Approximate values from a learned model for possibly hypothetical materials (not simulated directly).

When ordered Hf2.5Zr1.5PtAu5 in Pmmn is calculated with ML-r2SCAN meta-GGA, the colour parameter L* is 75.
When Al2InZn5 in Immm is calculated with ML-r2SCAN meta-GGA, the colour parameter L* is 94.
We ran ML-r2SCAN meta-GGA on Sn8RuCa4 in Pmm2 and found that its colour parameter L* is 81.
When Ag4InLa5 in P2/m is calculated with ML-r2SCAN meta-GGA, the colour parameter L* is 78.
We ran ML-r2SCAN meta-GGA on Mg2Fe2Ho in I4/mmm and found that its colour parameter L* is 80.
We ran ML-r2SCAN meta-GGA on Pd2Se3 in C2/m and found that its colour parameter L* is 82.
When Bi3GaHf2 in P-4m2 is calculated with ML-r2SCAN meta-GGA, the colour parameter L* is 76.
When Ag5Sc5Zr6Mg4 in Pmmm is calculated with ML-r2SCAN meta-GGA, the colour parameter L* is 82.
We ran ML-r2SCAN meta-GGA on Zn2PdIr2MgY3 in Amm2 and found that its colour parameter L* is 80.
We ran ML-r2SCAN meta-GGA on Ga2V5As in I4/mcm and found that its colour parameter L* is 77.
When GaAu3Y in R3m is calculated with ML-r2SCAN meta-GGA, the colour parameter L* is 84.
We ran ML-r2SCAN meta-GGA on Sc4Ba5 in P63mc and found that its colour parameter L* is 79.
When CsPaSe2 in R-3m is calculated with ML-r²SCAN+rVV10, the colour parameter L* is 42.
When Ir2Mg10SrBa8 in P6/mmm is calculated with ML-r2SCAN meta-GGA, the colour parameter L* is 79.
We ran ML-r2SCAN meta-GGA on La3YMg4 in P4/mmm and found that its colour parameter L* is 81.
When In2PtMoCa in P4/nmm is calculated with ML-r2SCAN meta-GGA, the colour parameter L* is 81.
When Co4NiTe10 in C2/m is calculated with ML-r2SCAN meta-GGA, the colour parameter L* is 78.
We ran ML-r2SCAN meta-GGA on YAg2GeSi in P4/nmm and found that its colour parameter L* is 77.
We ran ML-r2SCAN meta-GGA on MgPd4Zn in C2/m and found that its colour parameter L* is 81.
When ZrScF6 in Fm-3m is calculated with ML-r2SCAN meta-GGA, the colour parameter L* is 29.
When PdFe5AlZr6Se5 in Pmmm is calculated with ML-r2SCAN meta-GGA, the colour parameter L* is 75.
When Sr2Rh5N4 in Fmmm is calculated with ML-r2SCAN meta-GGA, the colour parameter L* is 76.
We ran ML-r2SCAN meta-GGA on CsSm9Lu3Cd13 in Amm2 and found that its colour parameter L* is 77.
We ran ML-r2SCAN meta-GGA on InNi3Sb2Pd18 in Cmmm and found that its colour parameter L* is 83.
When Ir6Ni9Co2Hf in P4/mmm is calculated with ML-r2SCAN meta-GGA, the colour parameter L* is 85.
We ran ML-r2SCAN meta-GGA on Nb9FeNi2Ir8Ru4 in F-43m and found that its colour parameter L* is 81.
We ran ML-r2SCAN meta-GGA on Ti12As3SN6O2 in P-6m2 and found that its colour parameter L* is 81.
We ran ML-r²SCAN+rVV10 on TiInAg2Te4 in I-42m and found that its colour parameter L* is 63.
We ran ML-r2SCAN meta-GGA on CoAl4Cu4 in I4/mmm and found that its colour parameter L* is 82.
We ran ML-r2SCAN meta-GGA on Ni3RhP8 in R-3 and found that its colour parameter L* is 78.
When PtPdSb4 in P21/c is calculated with ML-r2SCAN meta-GGA, the colour parameter L* is 82.
When Al4Sr2Ba in Immm is calculated with ML-r2SCAN meta-GGA, the colour parameter L* is 73.